# Surrogate-model predictions for real and hypothetical materials (not simulated directly)

Ba1 Mn1 O6 Te1 in P-31c | ML-r²SCAN+U | volume dependence of the magnetic moment, ∂ln m/∂ln V: 0.24
Al1 F14 K2 Mo1 in Pnma | ML-r²SCAN | volume dependence of the magnetic moment, ∂ln m/∂ln V: -0.03